Within ML-HSE06, a (110)-oriented tetragonal yttrium oxytungstate surface [P42/mnm] (from the bulk band edges) is found to have an E_vac − E_VBM of 7.9 eV. Within ML-HSE06 with spin–orbit coupling, the interface of GaAs0.3125P0.6875 with In0.125Ga0.875P on GaP0.5625Sb0.4375(001) (remark: this method failed a lab check) is found to have a valence band step from In0.125Ga0.875P to GaAs0.3125P0.6875 of 0.1 eV. Within ML-r²SCAN+U, orthorhombic MnIn2GeO6 [Pna21] is found to have an estimated Eg of 1.1 eV. orthorhombic SiNi6Hg2Ge3B4 [Pmm2] was studied in ML-r2SCAN, where its enthalpy of formation equals -0.1 eV per atom. HfNb2O7 [Pnna] was studied in ML-r2SCAN, where its total (electronic + ionic) dielectric constant equals 31. Within ML-r²SCAN on a learned potential's paths, O vacancy diffusion in monoclinic calcium indate [P21/m] (ion charge: -2, path: the easiest) is found to have a migration barrier of 0.8 eV. Within ML-r²SCAN+rVV10, tetragonal DyNi2As2 [I4/mmm] is found to have a bulk modulus K of 134 GPa. rhombohedral BaTiO3(11-20) on top of LaOF(100) was studied in ML-r²SCAN+rVV10 with HSE06 band edges, where its valence band step from LaOF to BaTiO3 equals -0.2 eV.